Neither calculated nor measured, every value below is a machine-learned model's estimate of what the named method would find. Some random noise has been added.

Note on a complex of one vacancy and two Te and two Sn on adjoining lattice sites in diamond-cubic Ge: total binding energy (fully separated minus clustered, neutral charge states throughout) with estimated HSE06 hybrid DFT is 5.4 eV.
Using estimated HSE06 hybrid DFT, we find that the Eb (energy released on pairing) for neutral defects for carbon incorporated on the silicon sublattice complexed with tungsten incorporated on the silicon sublattice in zinc-blende SiGe (an ordered alloy) is 0.28 eV.
Our estimated HSE06 hybrid DFT estimate of the E_bind (energy cost of separating the pair) for neutral pair from neutral constituents for the (O_i + S_i) complex in Si is 0.63 eV.
Estimated HSE06 hybrid DFT predicts the total association energy (energy released when the vacancy and all dopants come together, all species neutral) for the GaP2V complex in diamond-cubic Ge (Fd-3m) to be about 3.6 eV.
We consider a H-on-Si substitution neighboring interstitial Fe (H_Si–Fe_i) in zinc-blende SiGe (atomically ordered alloy), for which the estimated HSE06 hybrid DFT binding energy (positive if they attract) (between neutral defects) is about 2.91 eV.
When a Ti–Ti defect pair (Ti_Ge–Tiᵢ) in diamond-cubic germanium (Fd-3m) is treated with estimated HSE06 hybrid DFT, the binding energy (energy cost of separating the pair) for neutral pair from neutral constituents is 1.33 eV.
Note on an Au–Ru defect pair (Au(Ge)–Ru(i)) in germanium: binding energy (positive if bound) for neutral pair from neutral constituents with estimated HSE06 hybrid DFT is 1.5 eV.
The predicted interstitial-to-cluster binding energy for the complex formed when the Nb_i defect joins a single Al4V defect in diamond cubic silicon (remark: all defects neutral), using estimated HSE06 hybrid DFT, is 1.90 eV.
For Be on Si's site next to N on Ge's site in zinc-blende SiGe (F-43m, an ordered alloy), the estimated HSE06 hybrid DFT E_bind for neutral pair from neutral constituents (energy cost of separating the pair) is about 1.5 eV.
